Tl₃OCl (space group Pnma, #62) was studied in ML-r²SCAN+rVV10, where its effective mass of a hole (m*h) equals 0.68 m_e.